crystal, symmetry, functional, remark, result
"amorphous SiO₂-Y₂O₃ (29.9 mol% Y₂O₃, balance SiO₂)", -, ML-r2SCAN meta-GGA, a learned potential made the glass, ε(0) 10.1
AgZn3Al3, P63/m, ML-r2SCAN meta-GGA, -, heat of formation 0.07 eV per atom
intermetallic Mn₃Al, Pm-3m, ML-r2SCAN meta-GGA, -, heat of formation -0.18 eV per atom
"amorphous Ta₂O₅-TiO₂ (38.9 mol% Ta₂O₅, balance TiO₂)", -, ML-r2SCAN+rVV10, a learned potential made the glass, modulus of elasticity in tension 100 GPa